These calculated values have been blurred a little, so none is exact

Crystal & Symmetry & Case & Method & Remark & Result \\
\hline
Hf0.5Zr0.5O2 in hafnia's polar orthorhombic form, with Hf and Zr in alternate (001) planes & - & Ti in interstitial configuration [+2], unpaired electrons: 2 & approximate HSE06 & r2SCAN's barrier changed by +0.37 eV from the smaller supercell to the larger, so it may not be converged in the cell's size; If the spin changes on the way, to 0 unpaired electrons, the barrier in r2SCAN could be as low as 2.49 eV; If the spin changes on the way, to 0 unpaired electrons, the barrier in HSE06 could be as low as 2.69 eV & energy barrier for diffusion (excluding formation) (along [1 0 0]) 1.94 eV \\
Si & Fd-3m & interstitial boron diffusion, diamond-cubic, charge +1 & approximate HSE06 & - & migration barrier (in all three dimensions) 1.01 eV \\
La2O3 & P-3m1 & Ga migration by the interstitial mechanism, hexagonal, charge +3 & approximate HSE06 & The lowest form's or the saddle's largest moves, in the smaller cell and then in HSE06, add up to over 0.8 Å, so HSE06's value is less sure & activation energy for migration (within the (0 0 1) plane) 1.09 eV \\
monoclinic HfO2 & - & vacancy-mediated S_O (V_O partner), q = 0 & approximate HSE06 & - & diffusion barrier (within the (1 0 0) plane) 3.25 eV \\
Y3Al5O12 & Ia-3d & carbon migration by the interstitial mechanism, garnet, charge -2 & approximate r2SCAN & - & migration barrier (in all three dimensions) 1.17 eV \\
BN & P63/mmc & interstitial Mo diffusion, hexagonal, charge +2, unpaired electrons: 2 & approximate HSE06 & - & activation energy for migration (within the (0 0 1) plane) 1.98 eV \\
4H-SiC & P6$_{3}$mc & interstitial vanadium diffusion, doubly positive, unpaired electrons: 3 & approximate r²SCAN & - & E$_{m}$ in the (0 0 1) plane 3.14 eV \\
C & Fd-3m & migration of interstitial Fe, diamond-cubic, charge +1, unpaired electrons: 1 & approximate HSE06 & - & migration barrier (in all three dimensions) 1.34 eV \\
BAs & F-43m & interstitial F atoms in charge state -1, zinc-blende & approximate r2SCAN & - & kinetic barrier to long-range diffusion (in all three dimensions) 0.74 eV \\
θ-Al2O3 & - & interstitial Cr atom in charge state +3, unpaired electrons: 3 & approximate r2SCAN & r2SCAN's barrier changed by +0.47 eV from the smaller supercell to the larger, so it may not be converged in the cell's size; In r2SCAN a form with the displaced host atom further from the guest, or the host further rearranged, lies up to 0.2 eV below the lowest compact form & migration barrier (along [0 1 0]) 1.74 eV \\
InP & - & Hf_In + V_In complex in charge state -2, zinc-blende & approximate r2SCAN & - & migration barrier (in all three dimensions) 1.65 eV \\
litharge-type SnO & - & interstitially diffusing Zn with charge 0 & approximate HSE06 & - & migration barrier (within the (0 0 1) plane) 0.57 eV \\
ZrSiO4 & I41/amd & Co_int(+3), zircon-type & approximate r2SCAN & At the highest saddle the closed shell isn't the lowest electronic state; If the spin changes on the way, to 4 unpaired electrons, the barrier in r2SCAN could be as low as 1.07 eV; If the spin changes on the way, to 4 unpaired electrons, the barrier in HSE06 could be as low as 0.86 eV; If the spin changes on the way, to 2 unpaired electrons, the barrier in r2SCAN in the smaller cell could be as low as 1.23 eV & long-range migration barrier (along [0 0 1]) 1.81 eV \\
TiC & Fm-3m & Ge migration by the vacancy mechanism, rock-salt, on Ti's site, paired with a vacancy of Ti & approximate r2SCAN & The search reached its limit of time before it had tried every likely hop, so a lower path is likelier than usual; The C atoms round a vacancy of Ti can bond to each other in many ways, of which a search meets only some & diffusion barrier (in all three dimensions) 3.97 eV \\